Machine-learning estimates, not calculations

[surrogate r²SCAN] α-quartz SiO2 (P3221), N diffusing interstitially, charge state 0: migration barrier = 1.34 eV
[surrogate r²SCAN] corundum Al2O3 (R-3c), migration of the As_O–V_O pair, charge state -1: migration barrier = 4.73 eV
[ML-predicted r²SCAN] bixbyite Sc2O3 (Ia-3), Sn diffusing interstitially, charge state 0: migration barrier = 1.26 eV
[ML-estimated r²SCAN] fluorite-type CaF2 (Fm-3m), Be diffusing interstitially, charge state +2: migration barrier = 0.96 eV
[ML-predicted HSE06] C (Fd-3m), Cr migration by the vacancy mechanism, diamond-cubic, on C's site, paired with a vacancy of C, charge -1: migration barrier = 7.53 eV
[ML-estimated HSE06] monoclinic ZrO2 (P21/c), Ru diffusing interstitially, charge state +3: migration barrier = 3.05 eV
[estimated r²SCAN] 4H-SiC (P63mc), Fe diffusing interstitially, charge state +3: migration barrier = 2.75 eV
[estimated r²SCAN] garnet Y3Al5O12 (Ia-3d), In diffusing interstitially, charge state +3: migration barrier = 1.06 eV